Mg₃In₂O₆ [C2/c] by ML-r2SCAN+rVV10 shifted to the HSE06 gap => Abbe number 33
Hf₄Ru₅Sn [P4/mmm] by ML-DFT-r2SCAN => interband ε2 (0.75 eV) 27
Zn₂Cd₃Ni₃O₈ [P2₁2₁2₁] by ML-r2SCAN shifted to the HSE06 gap => refractive index at 589 nm (along c) 2.3
MgCBr₂N [P4/ncc] by ML-DFT-HSE06 => predicted least direct gap with spin-orbit coupling 4.8 eV
Pt3AuSi4 [P21/m] by ML-DFT-r2SCAN => highest phonon frequency 422 cm-1
Al2Sn2Pb2Se3 [P4/mmm] by ML-DFT-r2SCAN => absorption of a small sphere in water (700 to 1350 nm) 3.2 μm²/μm³
WFeTiZn [F-43m] by ML-DFT-r2SCAN => absorption of a small sphere in water (700 to 1350 nm) 4.2 μm²/μm³
Sr3AuNi3 [C2/m] by ML-DFT-r2SCAN => resistivity times mean free path along worst axis 48 ×10⁻¹⁶ Ω m²